# Properties predicted by machine learning for materials that may not exist

W2MoSe4S2 (P3m1) by ML-r²SCAN+rVV10 -> conduction-band effective mass 0.50 mₑ
(312) AlSc surface (#63) by ML-r²SCAN -> vacuum work function 3.80 eV
MgAs16Ge7Se32 (P-43m) by ML-HSEsol -> predicted Eg 1.07 eV
BaBi2B4O10 (P21/c), Ti on Bi's site by ML-HSE06 (remark: further charges may be stable) -> (0/−1) CTL above the VBM 4.04 eV
1L TiS3 in contact with Ir(111) by ML-r²SCAN+rVV10 with HSE06 band edges (remark: this method failed a lab check) -> Ec − EF at the interface 0.16 eV
CoCrTi (#62) by ML-PBEsol -> rigidity modulus 72 GPa
Mn5Mo (#65) by ML-r²SCAN -> rigidity modulus 61 GPa
La4CaP5 (#71) by ML-r²SCAN+rVV10 -> predicted Eg 0.00 eV
Pb(001)/HfSiO4(100) by ML-r²SCAN+rVV10 (remark: this method failed a lab check) -> interfacial work of separation 0.42 J/m2
(010) RhTi2Si4 surface (#26) by ML-r²SCAN -> surface energy γ 1.83 J/m2
RuGa on AlN(10-10) by ML-r²SCAN -> interfacial energy per unit area (γ_int) 2.20 J/m2
C10H7F3N2Si2S (#2) by ML-r²SCAN+rVV10 -> effective mass (holes) 4.9 mₑ